Surrogate-model predictions

At the ML-r²SCAN+rVV10 level, the delafossite PtCoO2(0001)/hexagonal scandium diboride (11-20) interface shows a work of separation per unit area of 6.3 J m⁻².
According to ML-r²SCAN+rVV10, the tetragonal zirconium trialuminide (001)/tetragonal tantalum phosphide (001) interface has a work of separation per unit area of 4.07 J m⁻².
According to ML-r²SCAN+rVV10, the delafossite PtCoO2(0001)/tetragonal CuMnAs(100) interface has a work of separation per unit area of 4.82 J m⁻².
At the ML-r²SCAN+rVV10 level, the oP10-CrB4(101)/orthorhombic perovskite SrNbO3(010) interface shows a work of separation per unit area of 2.15 J m⁻².
At the ML-r²SCAN+rVV10 level, the B1 cadmium oxide (100)/cubic calcium oxide (100) interface shows a work of separation per unit area of 2 J m⁻².
According to ML-r²SCAN+rVV10, the cubic ScPt3(110)/tetragonal Pd4Se(100) interface has a work of separation per unit area of 3.66 J m⁻².
According to ML-r²SCAN+rVV10, the rhombohedral Bi3Se4(0001)/trigonal magnesium bromide (0001) interface (remark: this method failed a lab check: work of separation) has a work of separation per unit area of 0.18 J m⁻².
According to ML-r²SCAN+rVV10, Pnma GeSe(001) on R-3c LaAlO3(10-14) has a work of separation per unit area of 0.67 J m⁻².
At the ML-r²SCAN+rVV10 level, the D8m pentavanadium trisilicide (100)/C11b TaNi2(001) interface shows a work of separation per unit area of 4.6 J m⁻².
According to ML-r²SCAN+rVV10, the hexagonal cobalt(10-11)/cubic lead selenide (110) interface (remark: this method failed a lab check: work of separation) has a work of separation per unit area of 1.57 J m⁻².
According to ML-r²SCAN+rVV10, the orthorhombic Ti6Ge5(010)/monoclinic AsS2(100) interface (remark: this method failed a lab check: work of separation) has a work of separation per unit area of 3 J m⁻².
According to ML-r²SCAN+rVV10, the orthorhombic CsCuO(110)/3R-CuCrO2(1-102) interface has a work of separation per unit area of 0.53 J m⁻².
According to ML-r²SCAN+rVV10, the NaCl-type terbium monotelluride (100)/hexagonal BaAg5(10-10) interface has a work of separation per unit area of 1.05 J m⁻².
At the ML-r²SCAN+rVV10 level, the hexagonal hafnium(10-10)/rhombohedral RbTmS2(10-14) interface (remark: this method failed a lab check: work of separation) shows a work of separation per unit area of 1.61 J m⁻².
According to ML-r²SCAN+rVV10, the bct indium(110)/tetragonal dititanium nitride (110) interface has a work of separation per unit area of 3.17 J m⁻².
According to ML-r²SCAN+rVV10, the rhombohedral B13C2(01-12)/orthorhombic nickel monosilicide (001) interface has a work of separation per unit area of 3.91 J m⁻².